Rough figures, taken from calculations and perturbed at random

{"compound": "θ-Al2O3", "system": "Au interstitial [-1]", "method": "approximate r2SCAN", "remark": "In r2SCAN a form with the displaced host atom further from the guest, or the host further rearranged, lies up to 0.5 eV below the lowest compact form", "diffusion barrier (along [0 1 0]) [eV]": 0.8}
{"compound": "ZrO2", "space_group": "P21/c", "system": "Ta interstitial [+5], monoclinic", "method": "approximate HSE06", "remark": "The lowest form's or the saddle's largest moves, in the smaller cell and then in HSE06, add up to over 0.8 Å, so HSE06's value is less sure", "energy barrier for diffusion (excluding formation) (along [1 0 1]) [eV]": 1.4}
{"compound": "In2O3", "space_group": "Ia-3", "system": "Si interstitial with charge +4, bixbyite", "method": "approximate r2SCAN", "migration energy (in all three dimensions) [eV]": 2.51}
{"compound": "rhombohedral lithium metatantalate", "space_group": "R3c", "system": "interstitial vanadium diffusion, +2 charge state, unpaired electrons: 3", "method": "approximate r2SCAN", "3D migration energy barrier E_m [eV]": 2.81}
{"compound": "SnO", "system": "Cl_O with a neighbouring V_O with charge +3, tetragonal", "method": "approximate r2SCAN", "remark": "The lowest form's or the saddle's largest moves, in the smaller cell and then in HSE06, add up to over 0.8 Å, so HSE06's value is less sure", "rate-limiting migration barrier (within the (0 0 1) plane) [eV]": 1.35}
{"compound": "β-Si3N4", "system": "Ta atom at an interstitial site in the +2 charge state, unpaired electrons: 3", "method": "approximate r2SCAN", "rate-limiting migration barrier (along [0 0 1]) [eV]": 1.41}
{"compound": "SiC", "system": "Ga_Si–V_Si pair in the -2 charge state, 3C, unpaired electrons: 3", "method": "approximate r2SCAN", "remark": "The lowest form has the vacancy as far from the guest as the definition allows, so they may repel, and be kept together only by the definition; If the spin changes on the way, to 1 unpaired electrons, the barrier in r2SCAN could be as low as 3.69 eV; If the spin changes on the way, to 1 unpaired electrons, the barrier in HSE06 could be as low as 3.60 eV", "rate-limiting migration barrier (in all three dimensions) [eV]": 3.83}
{"compound": "LaAlO3", "system": "mobile interstitial Mn [+2], rhombohedral, unpaired electrons: 3", "method": "approximate r2SCAN", "energy barrier for diffusion (excluding formation) (in all three dimensions) [eV]": 2.16}
{"compound": "La2O3", "space_group": "P-3m1", "system": "Br migration by the interstitial mechanism, hexagonal, charge -1", "method": "approximate r2SCAN", "migration barrier (within the (0 0 1) plane) [eV]": 0.82}
{"compound": "AlN", "space_group": "P63mc", "system": "Ge migration by the interstitial mechanism, wurtzite, charge +4", "method": "approximate r2SCAN", "remark": "In r2SCAN a form with the displaced host atom further from the guest, or the host further rearranged, lies up to 0.5 eV below the lowest compact form", "activation energy for migration (within the (0 0 1) plane) [eV]": 2.49}
{"compound": "Ag", "space_group": "Fm-3m", "system": "substitutional Au on the Ag sublattice diffusing with a Ag vacancy, fcc", "method": "approximate r2SCAN", "activation energy for migration (in all three dimensions) [eV]": 0.81}
{"compound": "rutile TiO2", "system": "Ag_int(+1)", "method": "approximate r2SCAN", "kinetic barrier to long-range diffusion (along [0 0 1]) [eV]": 0.18}
{"compound": "ZnSe", "space_group": "F-43m", "system": "Be interstitial in charge state +2, zinc-blende", "method": "approximate HSE06", "migration enthalpy (in all three dimensions) [eV]": 1.35}
{"compound": "Ga2O3", "space_group": "C2/m", "system": "interstitial Mo in charge state +4, β-phase, unpaired electrons: 2", "method": "approximate r2SCAN", "remark": "r2SCAN's barrier changed by +0.31 eV from the smaller supercell to the larger, so it may not be converged in the cell's size; In r2SCAN a form with the displaced host atom further from the guest, or the host further rearranged, lies up to 0.3 eV below the lowest compact form", "migration barrier (along [0 0 1]) [eV]": 1.2}
{"compound": "Si", "space_group": "Fd-3m", "system": "interstitial tungsten diffusion, diamond-cubic, charge 0", "method": "approximate HSE06", "remark": "At the highest saddle the closed shell isn't the lowest electronic state; If the spin changes on the way, to 2 unpaired electrons, the barrier in r2SCAN could be as low as 2.33 eV; If the spin changes on the way, to 2 unpaired electrons, the barrier in HSE06 could be as low as 2.27 eV; If the spin changes on the way, to 4 unpaired electrons, the barrier in r2SCAN in the smaller cell could be as low as 2.49 eV", "migration enthalpy (in all three dimensions) [eV]": 3.01}
{"compound": "ZnTe", "space_group": "F-43m", "system": "vacancy-mediated aluminum diffusion, zinc-blende, on Zn's site, paired with a vacancy of Zn, charge -1", "method": "approximate HSE06", "diffusion barrier (in all three dimensions) [eV]": 1.62}
{"compound": "zinc-blende InP", "system": "Pd_int in charge state 0", "method": "approximate HSE06", "kinetic barrier to long-range diffusion (in all three dimensions) [eV]": 0.41}
{"compound": "ZrSiO4", "system": "Li in interstitial configuration with charge +1, zircon-type", "method": "approximate r2SCAN", "rate-limiting migration barrier (along [0 0 1]) [eV]": 0.26}
{"compound": "fluorite CaF2", "system": "vacancy-mediated Na_Ca (V_Ca partner), q = -3", "method": "approximate r2SCAN", "remark": "The guest and the vacancy have formal charges of one sign, so they may repel, and be kept together only by the definition", "migration barrier (in all three dimensions) [eV]": 1.67}
{"compound": "GeO2", "space_group": "P3121", "system": "migration of interstitial zirconium, α-quartz, charge +4", "method": "approximate r2SCAN", "energy barrier for diffusion (excluding formation) (along [0 0 1]) [eV]": 0.79}
{"compound": "HfO2", "space_group": "P21/c", "system": "vanadium interstitial migration, monoclinic, charge state +2, unpaired electrons: 3", "method": "approximate r2SCAN", "migration barrier Em in the [1 0 1] direction [eV]": 2.27}
{"compound": "rock-salt MgO", "system": "Cl on interstitial sites carrying total charge -1", "method": "approximate HSE06", "migration barrier (in all three dimensions) [eV]": 0.81}
{"compound": "Y3Al5O12", "space_group": "Ia-3d", "system": "Cl interstitial in charge state -1, garnet", "method": "approximate HSE06", "remark": "In r2SCAN a form with the displaced host atom further from the guest, or the host further rearranged, lies up to 0.7 eV below the lowest compact form", "migration barrier (along [1 -1 1]) [eV]": 0.66}
{"compound": "MoS2", "space_group": "P63/mmc", "system": "+2 state of interstitially diffusing Ge, bulk 2H", "method": "approximate HSE06", "remark": "r2SCAN's barrier changed by -0.16 eV from the smaller supercell to the larger, so it may not be converged in the cell's size", "migration energy (within the (0 0 1) plane) [eV]": 1.49}
{"compound": "AlAs", "space_group": "F-43m", "system": "+2 state of Sn_i, zinc-blende", "method": "approximate r2SCAN", "migration barrier (in all three dimensions) [eV]": 0.74}
{"compound": "bixbyite Sc2O3", "system": "Fe_int carrying total charge +1, unpaired electrons: 3", "method": "approximate HSE06", "kinetic barrier to long-range diffusion (in all three dimensions) [eV]": 1.24}
{"compound": "W", "system": "Ag_W with a neighbouring V_W, bcc", "method": "approximate r2SCAN", "activation energy for migration (in all three dimensions) [eV]": 2.15}
{"compound": "SrTiO3", "space_group": "I4/mcm", "system": "Zn_int(+2), tetragonal", "method": "approximate HSE06", "migration barrier (in all three dimensions) [eV]": 0.95}
{"compound": "GaN", "space_group": "P63mc", "system": "Y_Ga with a neighbouring V_Ga in the -3 charge state, wurtzite", "method": "approximate r2SCAN", "migration energy (within the (0 0 1) plane) [eV]": 2.37}
{"compound": "fcc Au", "system": "Si_Au–V_Au pair", "method": "approximate r2SCAN", "long-range migration barrier (in all three dimensions) [eV]": 0.3}
{"compound": "cubic BN", "system": "Co atom at an interstitial site carrying total charge 0, unpaired electrons: 1", "method": "approximate r2SCAN", "long-range migration barrier (in all three dimensions) [eV]": 0.98}
{"compound": "GaSb", "system": "N in interstitial configuration in the 0 charge state, zinc-blende, unpaired electrons: 1", "method": "approximate r2SCAN", "remark": "The search reached its limit of time before it had tried every likely hop, so a lower path is likelier than usual; The final single points moved r2SCAN's barrier by +0.23 eV, so it depends on the k-points, or on which electronic state a run finds", "diffusion barrier (in all three dimensions) [eV]": 0.69}